Properties predicted by machine learning for real and hypothetical materials (not simulated directly):

[ML-r²SCAN] molybdenum trifluoride (P6/mmm, hexagonal): ion-clamped dielectric constant (r²SCAN) = 2.53
[ML-HSE] Cs4MgSi2HgTe8 (C2/c, monoclinic): electronic part of the relative permittivity (εel) = 5.08
[ML-HSE] V2BH6NO4F2 (Pm, monoclinic): electronic part of the relative permittivity (εel) = 2.79
[ML-r²SCAN] PdAs2 (C2/c): electronic part of the relative permittivity (εel) = 23.4
[ML-r²SCAN] Sr2V2O7 (Ima2): electronic part of the relative permittivity (εel) = 5.09
[ML-HSE] KLuO2 (R-3m, rhombohedral): electronic part of the relative permittivity (εel) = 3.29
[ML-r2SCAN+U and HSE06] Al2Cs4O5 (Cm, monoclinic): electronic part of the relative permittivity (εel) = 2.88
[ML-HSE] AcMg2SbN4 (Pmn21, orthorhombic): electronic part of the relative permittivity (εel) = 5.22
[ML-r²SCAN] C9H12BrNO3S (P-1, triclinic): ion-clamped dielectric constant (r²SCAN) = 2.71
[ML-HSE] Mg5BaP4 (P-3m1, trigonal): electronic part of the relative permittivity (εel) = 7.49
[ML-HSE] LaOS (I4/mmm, tetragonal): electronic part of the relative permittivity (εel) = 4.92
[ML-PBEsol+U] IrAlZn2O6 (C2/m, monoclinic): electronic part of the relative permittivity (εel) = 9.6